Estimates for ideal, clean interfaces

crystal	method	remark	work of separation [J m⁻²]
film of W(111) (Im-3m) on Sr2NBr(10-14) (R-3m)	estimated r2SCAN+rVV10	this method failed a lab check: work of separation	1.93
film of NbSe2(0001) (P63/mmc) on KCl(100) (Fm-3m)	estimated r2SCAN+rVV10	this method failed a lab check: work of separation	0.26